{"formula": "film of TlF(100) on Dy2O3(110)", "xc": "ML-r2SCAN+rVV10", "remark": "this method failed a lab check", "separation work [J/m2]": 0.5}
{"formula": "cubic SrO", "sg": "Fm-3m", "case": "(111)-oriented surface", "xc": "ML-r²SCAN", "specific surface energy [J/m2]": 1.4}
{"formula": "tetragonal Sc4CuBi2", "sg": "P-4m2", "xc": "ML-r2SCAN+rVV10", "ΔE_f [eV per atom]": -0.5}
{"formula": "Pd2Cl3F13", "sg": "P1", "xc": "ML-r²SCAN", "ΔE_f [eV per atom]": -1.0}
{"formula": "orthorhombic N6SiAl5", "sg": "Immm", "case": "(001)-oriented surface", "xc": "ML-r²SCAN", "ΔE_CH3* (r2SCAN) [eV]": 0.0}
{"formula": "monoclinic MgBe3Te4", "sg": "Pm", "xc": "ML-r2SCAN and r2SCAN+rVV10", "high-frequency dielectric constant": 6.4}
{"formula": "Y2In on top of c-BN(001)", "xc": "ML-r²SCAN", "energy per unit interface area [J/m2]": 2.1}
{"formula": "monoclinic PtTlPb", "sg": "Cm", "xc": "ML-r2SCAN+rVV10", "predicted band gap E_g [eV]": 0.0}
{"formula": "MnTcIBr5", "sg": "P42/mnm", "xc": "ML-r2SCAN+rVV10", "predicted band gap E_g [eV]": 1.1}
{"formula": "SrTcO3", "sg": "Pnma", "case": "neutral O vacancy, O-rich", "xc": "ML-r²SCAN", "formation enthalpy [eV]": 4.8}
{"formula": "amorphous Ta57Al22La16S5 oxide", "xc": "an ML model of a learned potential", "mass density (ρ) [g cm⁻³]": 6.1}
{"formula": "film of Tc3Ti on amorphous SiO2", "xc": "ML-r²SCAN", "remark": "a learned potential made the glass", "work of separation W_sep without relaxation [J/m2]": 2.0}
{"formula": "monoclinic Y2Co2Si", "sg": "C2/c", "xc": "ML-r²SCAN", "intraband plasma frequency [eV]": 2.0}
{"formula": "amorphous Ti44La38Al18 oxynitride with 12% N", "xc": "ML-r2SCAN+rVV10", "remark": "a learned potential made the glass", "Young's modulus [GPa]": 103}
{"formula": "tetragonal CoGaTeO6", "sg": "P4_2nm", "xc": "ML-r2SCAN+U", "remark": "without LO-TO splitting", "highest optical phonon frequency at Γ [cm^-1]": 810}
{"formula": "a-Ge4Si10Se69S17 (at.%)", "xc": "an ML model of a learned potential", "mass density (ρ) [g cm⁻³]": 3.4}